hexagonal rhodium cadmium boride (Rh2Cd2B) (P6_3/mmc) was studied in ML-r2SCAN, where its ΔEf equals -0.33 eV/atom.

Within ML-r2SCAN, tetragonal Pd5In4ZnAl8Hf4 (P4mm) is found to have a ΔEf of -0.56 eV/atom.

Within ML-r2SCAN, rhombohedral intermetallic ZrPdCu4 (R-3m) is found to have a ΔEf of -0.25 eV/atom.

tetragonal intermetallic MnFe9Pd24Pt6 (P4/mmm) was studied in ML-r2SCAN, where its ΔEf equals -0.21 eV/atom.